Source of all values: a machine-learned model estimating the named method's output, not calculations or measurements. Some random noise has been added.

The ML-DFT-r2SCAN result for the work of separation after relaxation of the Ag(111)/TaN(001) (rock salt structure) interface after the addition of an amount of nitrogen equivalent to 0.38 ML (remark: not checked against measurements) is 0.8 J/m^2.
Note on the zinc interstitial at the Ge(001) face beneath a layer of alpha-FeSi$_{2}$ (remark: an idealized interface): segregation energy per dopant atom with ML-DFT-r2SCAN is about -2.41 eV.
For reference, the ML-DFT-HSE06 cumulative binding energy for a cluster of one Ge and one Al substituted next to a vacancy in diamond cubic silicon (remark: all defects neutral) is 1.97 eV.
At the ML-DFT-r2SCAN level, the interface segregation energy (lowest-energy interface site minus semiconductor bulk site) for niobium at an interstitial site at the interface that Si(001) forms with a-TaYO$_{4}$ (remark: an idealized interface; a learned potential made the glass) is -0.1 eV.
In this work, the relaxed film-substrate work of separation for Pd(001) on Y$_{2}$SiO$_{5}$($\bar{1}$11) (X2 oxyorthosilicate structure) with an amount of carbon equivalent to 0.89 ML between them (remark: this method failed a lab check: a work of adhesion's change between two substrates) at the ML-r2SCAN+rVV10 level is 0.7 J/m^2.
The ML-DFT-r2SCAN result for the best-site segregation energy (interface minus semiconductor interior) of an extra fluorine atom between lattice sites at the interface of Ge(110) with an overlayer of NiSi (remark: an idealized interface) is about -0.9 eV.
For the interface between Cu(111) and Ti$_{2}$N(111) (anti-rutile structure) containing 1.2e15 atoms/cm² of phosphorus (remark: this method has passed no lab check, and failed one on pairs that react), the ML-r2SCAN+rVV10 work of adhesion (energy per area to part the interface into relaxed surfaces, leaving the impurity where the energy is lower) is 1.8 J/m^2.
The ML-DFT-r2SCAN result for the segregation energy (negative when the best interface site is more stable than a site inside the semiconductor) of the boron interstitial at the interface of EuSi$_{2}$ on Si(110) (remark: an idealized interface) is about -3.6 eV.
